{"compound": "NaTlHgF6", "space_group": "P42nm", "system": "at 300 K", "method": "ML-r2SCAN", "kL (no isotope scattering) [W/mK]": 1.08}
{"compound": "MnWO4", "space_group": "Cmcm", "system": "at 300 K", "method": "ML-r2SCAN+U", "kL (no isotope scattering) [W/mK]": 3.8}
{"compound": "Mg2ScAlO5", "space_group": "Ima2, no. 46", "method": "ML-r2SCAN", "lattice contribution to the thermal conductivity at 300 K (directional average, single isotope per element, r2SCAN + BTE) [W/mK]": 12.3}
{"compound": "ScGaO3", "space_group": "P4_2/nmc, no. 137", "system": "calculated at 300 K", "method": "ML-r2SCAN", "kL (no isotope scattering) [W/mK]": 9.0}
{"compound": "KSbTeSe", "space_group": "Pbcm, no. 57", "system": "calculated at 300 K", "method": "ML-r2SCAN", "kL (no isotope scattering) [W/mK]": 0.72}
{"compound": "Rb4K2SbAs", "space_group": "P-6m2, no. 187", "system": "calculated at 300 K", "method": "ML-r2SCAN+rVV10", "kL (no isotope scattering) [W/mK]": 0.48}
{"compound": "BiIrSbO6", "space_group": "P312, no. 149", "method": "ML-r2SCAN", "lattice contribution to the thermal conductivity at 300 K (directional average, single isotope per element, r2SCAN + BTE) [W/mK]": 5.3}
{"compound": "TbO(OH)", "space_group": "P2_1/m, no. 11", "system": "calculated at 300 K", "method": "ML-r2SCAN", "kL (no isotope scattering) [W/mK]": 7.4}
{"compound": "Ga4Sb3As", "space_group": "P-43m, no. 215", "system": "calculated at 300 K", "method": "ML-r2SCAN+rVV10", "kL (no isotope scattering) [W/mK]": 26.0}
{"compound": "RbHP2O6", "space_group": "C2/c, no. 15", "system": "calculated at 300 K", "method": "ML-r2SCAN", "kL (no isotope scattering) [W/mK]": 1.30}
{"compound": "Tb2Ti2O5S2", "space_group": "P-1, no. 2", "system": "calculated at 300 K", "method": "ML-r2SCAN", "kL (no isotope scattering) [W/mK]": 5.1}
{"compound": "Na3Li3Cr2H4O4", "space_group": "P1, no. 1", "system": "calculated at 300 K", "method": "ML-r2SCAN", "kL (no isotope scattering) [W/mK]": 3.5}